Approximate values from a learned model for materials that may not exist (not calculations)

HfO<sub>2</sub> with a CdW metal gate by ML-DFT-r2SCAN (remark: a learned potential made the glass; this method failed a lab check) → effective work function (EWF) 3.8 eV